ML-HSE06 predicts that Cu2Mg2O3 (space group P4/mmm) has a predicted band gap of 1.56 eV.
ML-HSE06 predicts that Er4BiSb3 (space group Pm-3m) (remark: 4f levels left out) has a predicted band gap of 0.00 eV.
ML-HSE06 gives VNi$_{9}$Ge$_{2}$ (space group #123) a predicted band gap of 0.00 eV.
ML-HSE06 gives TaSi62N (space group R3m) a predicted band gap of 0.75 eV.
ML-HSE06 gives Pb$_{3}$Al$_{10}$GeO$_{20}$ (space group #12) a predicted band gap of 4.71 eV.
ML-HSE06 predicts that MgIn$_{10}$Se$_{10}$S$_{6}$ (space group #10) has a predicted band gap of 0.87 eV.
ML-HSE06 gives CsAcIn$_{5}$Ge$_{4}$Pt$_{4}$ (space group #143) a predicted band gap of 0.00 eV.
ML-HSE06 predicts that Ga$_{2}$Se$_{5}$ (space group #18) has a predicted band gap of 2.01 eV.